Surrogate-model predictions

Cu(100) (Fm-3m)/Y<sub>3</sub>TaO<sub>7</sub>(110) (C222<sub>1</sub>) interface by surrogate r²SCAN+rVV10 (remark: this method failed a lab check: work of separation) → separation work 1.31 J/m²
Fm-3m LiI(110) on P2/c ScTaO4(110) by surrogate r²SCAN+rVV10 → separation work 0.48 J/m²
Re(0001) on a ZrO2-terminated BaZrO<sub>3</sub>(001) substrate by surrogate r²SCAN+rVV10 (remark: this method failed a lab check: a work of adhesion's change between two substrates) → ideal work of separation (W<sub>sep</sub>) 1.42 J/m²
MoSe<sub>2</sub>(0001) (P6<sub>3</sub>/mmc)/Ca<sub>3</sub>WO<sub>6</sub>(010) (P2<sub>1</sub>/c) interface by surrogate r²SCAN+rVV10 → separation work 0.35 J/m²